Within ML-r2SCAN with HSE06's shift, amorphous Ge9Se35Nb56 (remark: a learned potential made the glass; this method failed a lab check) is found to have a predicted Tauc band gap of 2.42 eV.
Mg-site Li in tetragonal HgMgSi2P4 in I-4 was studied in ML-r2SCAN with HSE06 band edges (remark: further charges may be stable), where its (0/-) acceptor level above the valence band equals 0.10 eV.
a L10 MnPt(101)/SiC(100) (F-43m) Schottky contact was studied in ML-r2SCAN+rVV10 with HSE06 band edges (remark: this method failed a lab check), where its φBn equals 0.75 eV.
amorphous TiHfSiGeOx (Ti:Hf:Si:Ge = 37:29:23:11) was studied in ML-DFT (r2SCAN) (remark: a learned potential made the glass), where its static k value equals 13.8.
Within ML-DFT (r2SCAN), an YSb contact on BAs(001) is found to have an interfacial energy γ of 0.54 J m⁻².
cubic Ge(110) with a cubic LaPt2(100) overlayer, lattice match 2 was studied in ML-r2SCAN+rVV10 (remark: this method failed a lab check), where its interface separation energy equals 2.44 J m⁻².
Within ML-DFT (r2SCAN), orthorhombic V2Sr2OF10 in Cmce is found to have a formation energy of -3.60 eV per atom.
Within ML-DFT (r2SCAN), the crystalline MoNbC2/amorphous ZrO2 interface, with 2 interfacial O atoms per nm² (remark: a learned potential made the glass) is found to have a rigid work of separation of 3.22 J m⁻².
Within ML-r2SCAN+rVV10, cubic ZnLa3O in Pm-3m is found to have a compression modulus of 70 GPa.
Within an ML model of a dielectric-dependent hybrid + SOC, the interface of BaTi0.75Zr0.25O3 with BaSnO3 (substrate: SrHf0.75Ti0.25O3(001)) (remark: this method failed a lab check) is found to have a valence band offset of the first layer with respect to the second layer of 0.60 eV.
Within ML-HSE06 + SOC, the interface of Ga0.9375In0.0625As with Zn0.875Hg0.125Se (substrate: InP(001)) (remark: this method failed a lab check) is found to have a conduction band offset of the second layer with respect to the first layer of 0.19 eV.
a (213)-oriented tetragonal Hf2RhN2 surface in I4/mmm was studied in ML-DFT (r2SCAN), where its WF equals 3.37 eV.
Se-site O in trigonal Cu2BaGeSe4 in P3121 was studied in ML-DD-RSH-CAM (remark: further charges may be stable), where its (0/-) acceptor level above the valence band equals 2.14 eV.
a (001)-oriented monoclinic PaRbCsF7 surface in C2/c (from the bulk band edges) was studied in ML-DFT (r2SCAN), where its IP equals 8.19 eV.
rhombohedral Ir2Ru4PdBa in R-3m was studied in ML-DFT (r2SCAN), where its Drude plasma frequency equals 4.12 eV.
a tetragonal TiAl3(001)/cubic MgAl2O4(110) Schottky contact was studied in ML-r2SCAN+rVV10 with HSE06 band edges (remark: this method failed a lab check), where its φBn equals 2.83 eV.